Estimates from a network trained on simulations for possibly hypothetical materials (not simulated directly)

ML-HSE predicts that Ba2 Cl2 H1 Hg1 I1 (Cm) has an optical dielectric constant of 3.69.
ML-r2SCANh predicts that Ba2 C1 Ge1 N4 (R-3m) has an optical dielectric constant of 4.22.
ML-HSE predicts that Ba1 C4 Fe3 O12 (R3) has an optical dielectric constant of 3.02.
ML-B3LYP predicts that La7Ag8AlO16 (Cm) has an optical dielectric constant of 4.19.
ML-r²SCAN predicts that Bi4 O11 Ta2 (P-1) has an optical dielectric constant of 5.62.
ML-HSE predicts that Co3 O14 P4 Sr1 (P2_1/c) has an optical dielectric constant of 2.90.
ML-HSE predicts that Al2 Ca1 O6 Si1 (Cc) has an optical dielectric constant of 2.90.
ML-HSE gives Zr2TiGeO8 (P2) an optical dielectric constant of 4.68.
ML-HSE06, on the structure from r2SCANh predicts that Bi2 O6 Zn1 (P-31m) has an optical dielectric constant ε_∞ calculated with HSE06 of 5.37.
ML-r2SCANh predicts that Bi9 Hg3 Nb1 O19 (P3) has an optical dielectric constant of 5.31.
ML-r²SCAN predicts that Ti4CuAs6Se22O5 (C2/c) has a high-frequency dielectric constant ε_∞ (r2SCAN) of 8.8.
ML-r²SCAN gives K2 O12 P4 Ra1 (I-4) an optical dielectric constant of 2.36.
ML-HSE06, on the structure from r2SCAN+D4 gives P12 S2 Te1 Zn9 (Pna2_1) an optical dielectric constant ε_∞ calculated with HSE06 of 8.0.
ML-r²SCAN gives LiMgTiNbO6 (R3) a high-frequency dielectric constant ε_∞ (r2SCAN) of 4.53.
ML-HSE predicts that Ag1 Br4 Cs2 Na1 (P4/nmm) has an optical dielectric constant of 2.93.
ML-HSE predicts that Au1 Bi1 Pb1 S3 (R3m) has an optical dielectric constant of 9.6.